Properties predicted by machine learning for materials that may not exist.

ML-DFT-r2SCAN run on amorphous Si0.64Y0.36O1.369N0.301 (remark: a learned potential made the glass) finished: predicted band gap including tail states = 3.84 eV
ML-r²SCAN+D3 run on amorphous Ga13Si38Se37S12 (remark: a learned potential made the glass) finished: predicted energy gap excluding band tails = 1.87 eV
ML-DFT-HSE06 run on amorphous Si0.74Sc0.2Al0.06O0.994N0.584 (remark: a learned potential made the glass) finished: predicted band gap including tail states = 4.23 eV
ML-DFT-HSE06 run on amorphous TaO1.466N0.69 (remark: a learned potential made the glass) finished: predicted band gap including tail states = 3.19 eV
ML-DFT-HSE06 run on amorphous Ga23Si15Te62 (remark: a learned potential made the glass) finished: predicted energy gap excluding band tails = 1.69 eV
ML-r²SCAN+D3 run on amorphous Ga11As6S39Se44 (remark: a learned potential made the glass) finished: predicted energy gap excluding band tails = 1.49 eV
ML-r²SCAN+D3 run on amorphous As36Ge24Sb40 (remark: a learned potential made the glass) finished: predicted energy gap excluding band tails = 1.11 eV
ML-DFT-HSE06 run on amorphous 91.9SiO2-8.1Sc2O3 (mol%) (remark: a learned potential made the glass) finished: predicted band gap including tail states = 5.90 eV
ML-DFT-r2SCAN run on amorphous 72.6SiO2-19.1Ta2O5-8.3Sc2O3 (mol%) (remark: a learned potential made the glass) finished: predicted band gap including tail states = 3.99 eV
ML-DFT-HSE06 run on amorphous Si0.66Sr0.34O0.918N0.494 (remark: a learned potential made the glass) finished: predicted band gap including tail states = 4.15 eV
ML-DFT-HSE06 run on amorphous As26Te61Si13 (remark: a learned potential made the glass) finished: predicted energy gap excluding band tails = 1.48 eV
ML-DFT-HSE06 run on amorphous 59.6MgO-34SiO2-6.4Y2O3 (mol%) (remark: a learned potential made the glass) finished: predicted band gap including tail states = 5.25 eV
ML-r²SCAN+D3 run on amorphous Si15Ge6S79 (remark: a learned potential made the glass) finished: predicted energy gap excluding band tails = 2.62 eV
ML-DFT-r2SCAN run on amorphous Si0.61Al0.39O1.381N0.283 (remark: a learned potential made the glass) finished: predicted band gap including tail states = 3.85 eV
ML-DFT-r2SCAN run on amorphous Si64Ta36 oxynitride with 20% N (remark: a learned potential made the glass) finished: predicted band gap including tail states = 2.66 eV
ML-DFT-HSE06 run on amorphous 54.5Al2O3-37.4SiO2-8.1La2O3 (mol%) (remark: a learned potential made the glass) finished: predicted band gap including tail states = 5.48 eV
ML-DFT-HSE06 run on amorphous Si24S76 (remark: a learned potential made the glass) finished: predicted energy gap excluding band tails = 3.73 eV
ML-DFT-r2SCAN run on amorphous 36.7Al2O3-43.8SiO2-10.9Ta2O5-8.6Y2O3 (mol%) (remark: a learned potential made the glass) finished: predicted band gap including tail states = 4.09 eV
ML-DFT-HSE06 run on amorphous 47.2SrO-40.4MgO-12.4Al2O3 (mol%) (remark: a learned potential made the glass) finished: predicted band gap including tail states = 4.37 eV
ML-r²SCAN+D3 run on amorphous Te17As14S69 (remark: a learned potential made the glass) finished: predicted energy gap excluding band tails = 1.63 eV
ML-DFT-r2SCAN run on amorphous 36.8Al2O3-30.9SiO2-22.1TiO2-10.3Ta2O5 (mol%) (remark: a learned potential made the glass) finished: predicted band gap including tail states = 3.24 eV
ML-DFT-HSE06 run on amorphous Sb83Ti17 oxynitride with 9% N (remark: a learned potential made the glass) finished: predicted band gap including tail states = 3.07 eV
ML-DFT-HSE06 run on amorphous 55.7Y2O3-33Al2O3-11.3TiO2 (mol%) (remark: a learned potential made the glass) finished: predicted band gap including tail states = 4.81 eV
ML-r²SCAN+D3 run on amorphous Sb13Si87 (remark: a learned potential made the glass) finished: predicted energy gap excluding band tails = 1.59 eV